A fitted model's guesses for materials that may not exist (not calculations):

amorphous Si44Ti31Zr25 oxide
functional: ML-r2SCAN with HSE06's shift
remark: a learned potential made the glass; this method failed a lab check
estimated optical band gap (Tauc): 4.52 eV

a-HfO2 with a Co3Ni metal gate
functional: ML-r2SCAN
remark: a learned potential made the glass; this method failed a lab check
gate electrode EWF: 4.29 eV

CaMnO3 (No. 166), (10-11) face
functional: ML-r2SCAN+U
ionization energy: 5.23 eV

BaS3Zr (No. 167), S monovacancy
functional: ML-DD-RSH-CAM
remark: further charges may be stable
trap level E_t − E_v (+1/0): 1.85 eV

Fe(110) on VN(110) (rock salt structure)
functional: ML-r2SCAN+rVV10
remark: this method failed a lab check
ideal work of separation (W_sep): 4.06 J m⁻²

LiO12P4Tb (No. 15)
functional: ML-r2SCAN
remark: 4f levels left out
estimated E_gap: 6.83 eV

AuGaPdSr (No. 99)
functional: ML-r2SCAN+rVV10
shear modulus μ: 23.0 GPa

1L Bi2Te3 contacted by Ru(10-10)
functional: ML-r2SCAN+rVV10 with HSE06 band edges
remark: this method failed a lab check
electron injection barrier: -0.52 eV

CaF2(110) on a hexagonal CuScS2(11-20) substrate
functional: ML-r2SCAN+rVV10 with HSE06 band edges
hole barrier from CaF2 into CuScS2: -5.37 eV

YAl2N3 (Cmc21), Y and Al on each other's sites, charge: 0
functional: ML-r2SCAN
antisite pair formation energy (nearby sites): 2.29 eV

3C-SiC(001) with a Zr3Cu4Si2 overlayer
functional: ML-r2SCAN
interfacial energy σ: 1.78 J m⁻²

Au3Sr3Tl2 (No. 63)
functional: ML-r2SCAN
estimated E_gap: 0.00 eV

AgBiP2Se6 (No. 148), I replacing Se, in the growth that favours it most
functional: ML-r2SCAN+rVV10 with HSE06 band edges
remark: further charges may be stable
midgap formation energy: 1.59 eV

YCu5(10-10) on a ferroelectric orthorhombic HfO2(100) substrate
functional: ML-r2SCAN+rVV10 with HSE06 band edges
remark: this method failed a lab check
electron injection barrier: 1.20 eV

amorphous Sn77Ge13Zn10
functional: ML-r2SCAN
remark: a learned potential made the glass
ε(0): 25.7

CdF4O2Rb4Zn (No. 71), at 300 K
functional: ML-r2SCAN
phonon thermal conductivity of the isotopically pure crystal: 1.26 W m⁻¹ K⁻¹